Compound, Functional, Specific mass [g/cm³]
glassy Si0.65Al0.22Sc0.13O1.825, an ML model of a learned potential, 2.4